Estimates, from a fitted model

Columns: ML-estimated band gap [eV]; ML-estimated bulk modulus [gigapascals]; ML-estimated enthalpy of formation from the elements [eV/atom]
EuHCl0.25I0.75: 2.21 29 -1.46
O1.9Te0.1: 2.92 9 0.05
Na2SeS3: 2.29 21 -0.72
R-3m Rb0.63K0.37ErS2: 3.88 48 -2.13
ScSeI: 2.19 24 -1.70
Ho2Co2Se2O3: 1.40 90 -2.21
Mn0.5Ba1.5VAg1.86Se2S2: 0.97 49 -1.19
Cd2BiAs0.9P0.1O6: 3.09 80 -1.47
aluminum gallium phosphide (Al0.1Ga0.9P): 2.28 90 -0.54
In2B(NbO4)3: 3.87 190 -2.61
Al0.68In0.32N: 3.58 180 -1.11
Cd2BAs3: 0.91 60 -0.02
thallium chloride (TlCl3): 3.41 13 -0.82
SnZrTe3: 0.32 28 -0.73
BaZr(VO4)2: 2.95 53 -2.97
rubidium mercury selenide (Rb2Hg3Se4): 1.95 23 -0.68